Crystal; Space group; Method; Result
monoclinic MnZnTeS; Cc, #9; ML-r2SCAN meta-GGA; E(VB) − E(VB−1) in the spin channel of the valence-band maximum 0.08 eV
cubic Pr2AgIn; Fm-3m, #225; ML-r2SCAN meta-GGA; real permittivity ε′ at 633 nm 0
Sr3Fe3TeO11; Iba2; ML-r²SCAN+U; universal elastic anisotropy (AU) 0.11
orthorhombic Ac2Ni2Ga; Immm, #71; ML-r²SCAN+rVV10; K 67 GPa
hexagonal Hf2IrAl3; P63/mmc, #194; ML-r2SCAN meta-GGA; mean sound velocity vm 3.5 km/s
tetragonal Rb3Mg4Be5P7; I41/a, #88; ML-r²SCAN+rVV10; hole effective mass along the c axis 2.2 m_0
orthorhombic VGa2FeTe4; P21212, #18; ML-r²SCAN+rVV10; formation energy with SOC -0.2 eV atom⁻¹
triclinic Hf7As8P8RhO56; P1, #1; ML-r2SCAN meta-GGA; binding energy of the hole polaron 411 meV
orthorhombic GaNbMo; Imma, #74; ML-r2SCAN meta-GGA; cohesive energy of the solid 5.1 eV atom⁻¹
Cr3IrC; Pm-3m; ML-r2SCAN meta-GGA; theoretical density 10 g/cm³
triclinic Si12H20ScN2; P-1, #2; ML-r²SCAN+rVV10 shifted to the HSE06 gap; n(589 nm) 2.3
orthorhombic Y2HfSc6Mn3Pt4; Cmmm, #65; ML-r2SCAN meta-GGA; spectral reflectance R(λ) at 450 nm 43 %
AlZrBr7; Pc; ML-r²SCAN+rVV10; phonon free energy Fph(1000 K) -499 meV/atom
orthorhombic MnPd5Pt2; Pbam, #55; ML-r2SCAN meta-GGA; spectral reflectance R(λ) at 650 nm 71 %
La2O2Te(102) (I4/mmm)/Cu2ZnGeSe4(001) (I-42m) junction; -; ML-r²SCAN+rVV10; interface dipole -1.4 eV
trigonal Ir2Mn(AsO4)2; P-31c, #163; ML-HSE06 hybrid DFT; electronic dipole polarizability 21 Å³ per formula unit